Approximate values from a learned model for materials that may not exist (not simulated directly)

[ML-r2SCAN+U] GdCr3(GaO3)4 [R32]: hole effective mass = 6 mₑ
[ML-r²SCAN] Ta3Fe4AlSb2 [Imm2]: hole effective mass = 1.8 mₑ
[ML-r2SCAN+rVV10] Tl3Nd2SbSe6 [C2/m]: hole effective mass = 0.4 mₑ
[ML-HSE06 with spin-orbit coupling where it matters, averaged at 300 K, over all directions] BeZn3Hg2As12 [C2], carriers: holes: average hole effective mass (HSE06) = 0.4 mₑ